Surrogate-model predictions

We ran ML-HSE06 hybrid DFT on the Mo–Zn complex (MoSi–ZnZr) in zircon-type ZrSiO$_4$ (remark: shallow levels aren't counted) and found that its double donor level (1+/2+) above E$_v$ is 0.27 eV.

When In on Zn's site next to interstitial Na in zinc-blende ZnSe (F-43m) is calculated with ML-HSE06 hybrid DFT (remark: shallow levels aren't counted), the transition level (0/2+) above E$_v$ is 2.3 eV.

We ran ML-estimated HSE06 hybrid DFT on the C–Lu complex (CGa–LuGa) in wurtzite GaN (remark: shallow levels aren't counted) and found that its double donor level (1+/2+) above E$_v$ is 0.35 eV.

We ran ML-predicted HSE06 hybrid DFT on Al on C's site next to Hf on C's site in C (Fd-3m) (remark: shallow levels aren't counted) and found that its double donor level (1+/2+) above E$_v$ is 0.26 eV.

We ran ML-predicted r2SCAN meta-GGA on N interstitial migration in Ga$_2$O$_3$ (C2/m, #12) (β-phase, triply negative) and found that its migration barrier is 1.45 eV.

We ran ML-predicted HSE06 hybrid DFT on the Al–Na complex (AlIn–NaIn) in cubic In$_2$O$_3$ (remark: shallow levels aren't counted) and found that its donor level (0/1+) below E$_c$ is 1.98 eV.

We ran ML-HSE06 hybrid DFT on Cu on Hf's site next to Sn on Hf's site in monoclinic HfO2 (P21/c) (remark: shallow levels aren't counted) and found that its donor level (0/1+) above E$_v$ is 0.53 eV.

When the P–Cu complex ($\mathrm{P_{B}}$–$\mathrm{Cu_{i}}$) in h-BN (P6$_3$/mmc, #194) is calculated with ML-estimated HSE06 hybrid DFT, the binding energy of the complex for ($\mathrm{P_{B}}$–$\mathrm{Cu_{i}}$)[3+] from $\mathrm{P_{B}}$[2+] + $\mathrm{Cu_{i}}$[1+] (positive means attraction) is -1.82 eV.

When the vacancy–Cr complex ($\mathrm{v_{O}}$–$\mathrm{Cr_{i}}$) in α-SnO is calculated with ML-HSE06 hybrid DFT (remark: shallow levels aren't counted), the double donor level (1+/2+) above E$_v$ is 0.5 eV.

When Ca interstitial migration in GaSb (F-43m, #216) (zinc-blende, doubly positive) is calculated with ML-predicted r2SCAN meta-GGA, the migration barrier is 1.31 eV.

We ran surrogate HSE06 hybrid DFT on the Ga–Se complex (GaZn–SeO) in InGaZnO$_4$ (P2/m, #10) (an ordered alloy) (remark: shallow levels aren't counted) and found that its transition level (1+/3+) above E$_v$ is 0.35 eV.

When the In–Y complex (InCd–YCd) in zinc-blende CdTe (F-43m, #216) is calculated with ML-HSE06 hybrid DFT, the binding energy of the complex for neutral pair from neutral constituents (positive means attraction) is -0.22 eV.

When the Ti–F complex ($\mathrm{Ti_{In}}$–$\mathrm{F_{i}}$) in zinc-blende InP is calculated with ML-estimated HSE06 hybrid DFT, the binding energy of the complex for neutral pair from neutral constituents (positive means attraction) is 1.39 eV.

We ran ML-estimated HSE06 hybrid DFT on the vacancy–K complex ($\mathrm{v_{O}}$–$\mathrm{K_{i}}$) in alpha-quartz SiO$_2$ and found that its binding energy of the complex for neutral pair from neutral constituents (positive means attraction) is 1.57 eV.

When diffusion of O-site Te via O vacancies in Sc$_2$O$_3$ (Ia-3, #206) (bixbyite, doubly positive) is calculated with estimated HSE06 hybrid DFT, the migration barrier is 2.48 eV.

We ran ML-HSE06 hybrid DFT on the Hf–Fe complex ($\mathrm{Hf_{Al}}$–$\mathrm{Fe_{i}}$) in α-Al$_2$O$_3$ (R-3c, #167) (remark: shallow levels aren't counted) and found that its double donor level (1+/2+) above E$_v$ is 4.07 eV.

When Ge interstitial migration in LaAlO$_3$ (R-3c, #167) (rhombohedral, doubly positive) is calculated with estimated r2SCAN meta-GGA, the migration barrier is 1.63 eV.

When Zn on Y's site next to interstitial Mn in cubic Y2O3 (Ia-3) is calculated with ML-HSE06 hybrid DFT, the binding energy of the complex for neutral pair from neutral constituents (positive means attraction) is 3.81 eV.

When B on Ge's site next to interstitial Ge in diamond-cubic Ge (Fd-3m) is calculated with surrogate HSE06 hybrid DFT, the binding energy of the complex for ($\mathrm{B_{Ge}}$–$\mathrm{Ge_{i}}$)[1-] from $\mathrm{B_{Ge}}$[1-] + $\mathrm{Ge_{i}}$[0] (positive means attraction) is 0.63 eV.

We ran ML-estimated HSE06 hybrid DFT on Si on B's site next to interstitial Mn in cubic BAs (F-43m) (remark: shallow levels aren't counted) and found that its double donor level (1+/2+) above E$_v$ is 0.76 eV.

When the H–Ni complex ($\mathrm{H_{i}}$–$\mathrm{Ni_{i}}$) in rutile GeO$_2$ (P4$_2$/mnm, #136) is calculated with ML-HSE06 hybrid DFT, the binding energy of the complex for ($\mathrm{H_{i}}$–$\mathrm{Ni_{i}}$)[3+] from $\mathrm{H_{i}}$[1+] + $\mathrm{Ni_{i}}$[2+] (positive means attraction) is -0.59 eV.

When Ta on La's site next to W on La's site in hexagonal La2O3 (P-3m1) is calculated with estimated HSE06 hybrid DFT (remark: shallow levels aren't counted), the transition level (1+/3+) above E$_v$ is 4.06 eV.

We ran ML-estimated HSE06 hybrid DFT on the Sr–vacancy complex (SrSi–VSi) in sinoite (Si$_2$N$_2$O) and found that its binding energy of the complex for E$_F$ at midgap (positive means attraction) is 1.24 eV.

When interstitial H next to interstitial Si in diamond cubic Si (Fd-3m) is calculated with surrogate HSE06 hybrid DFT, the binding energy of the complex for ($\mathrm{H_{i}}$–$\mathrm{Si_{i}}$)[1+] from $\mathrm{H_{i}}$[1+] + $\mathrm{Si_{i}}$[0] (positive means attraction) is 2.53 eV.